Estimated by a model fitted to DFT

formula  method  remark  work of separation [J/m²]
I41/amd HfSiO4(100) on F-43m AlSb(110)  ML-r2SCAN+rVV10  -  1.2
C2/m Ni3Sn4(100) on P-3m1 La2O2Se(01-11)  ML-r2SCAN+rVV10  this method failed a lab check: work of separation  1.31
Ba4Sb2O(001) with a ZrSiSe(001) overlayer  ML-r2SCAN+rVV10  this method failed a lab check: work of separation  0.56
ZrSiS(001) with a NiGe(001) overlayer  ML-r2SCAN+rVV10  -  0.94
K2PtS2(011) with a MgBe2N2(0001) overlayer  ML-r2SCAN+rVV10  -  0.4
Na(110)/WSi2(001) interface  ML-r2SCAN+rVV10  this method has passed no lab check, and failed one on pairs that react  1.54
Fm-3m NaCl(100) on Fm-3m Rb2O(111)  ML-r2SCAN+rVV10  -  0.22
Nb(110)/VC(001) interface  ML-r2SCAN+rVV10  this method has passed no lab check, and failed one on pairs that react  4.19